calcium yttrium molybdenum oxide (Ca2YMoO6) (space group I4/mmm, No. 139)
functional: ML-r²SCAN+U
bulk modulus K: 145 GPa

Dy-Y-Mg compound DyYMg (space group Pnma, No. 62)
functional: ML-r2SCAN meta-GGA
bulk modulus K: 41.6 GPa

WNb5TiLaO16 (space group C2/m, No. 12)
functional: ML-r2SCAN meta-GGA
bulk modulus K: 175 GPa

vanadium gallium rhodium oxide (V7GaRh3O19) (space group P3, No. 143)
functional: ML-r2SCAN meta-GGA
bulk modulus K: 236 GPa

iron rhodium oxide (Fe3RhO6) (space group Ia-3, No. 206)
functional: ML-r2SCAN meta-GGA
bulk modulus K: 212 GPa

barium cadmium sulfide (BaCdS2) (space group P3m1, No. 156)
functional: ML-r²SCAN+rVV10
bulk modulus K: 47.8 GPa

Sc2MnAuC (space group P4/mmm)
functional: ML-r2SCAN meta-GGA
bulk modulus K: 122 GPa

Pt-Ir compound Pt4Ir (space group Pna21, No. 33)
functional: ML-r2SCAN meta-GGA
bulk modulus K: 282 GPa

titanium phosphide (Ti4P3) (space group I-43d, No. 220)
functional: ML-r²SCAN+rVV10
bulk modulus K: 161 GPa

Si4Sn4Ir2Pd3Pt3 (space group C2/m, No. 12)
functional: ML-r2SCAN meta-GGA
bulk modulus K: 155 GPa

neodymium cobalt silicide (NdCoSi3) (space group I4mm, No. 107)
functional: ML-r2SCAN meta-GGA
bulk modulus K: 126 GPa

cesium scandium sulfide (Cs2Sc5S6) (space group R-3m, No. 166)
functional: ML-r²SCAN+rVV10
bulk modulus K: 57 GPa

Cu4S3 (space group P21212)
functional: ML-r2SCAN meta-GGA
bulk modulus K: 88 GPa

YPt2Sn2 (space group P4/nmm)
functional: ML-r2SCAN meta-GGA
bulk modulus K: 122 GPa

Ti4WC4N (space group P63/mmc)
functional: ML-r2SCAN meta-GGA
bulk modulus K: 303 GPa

ZnCu2SiS4 (space group Cmcm, No. 63)
functional: ML-r²SCAN+rVV10
bulk modulus K: 87 GPa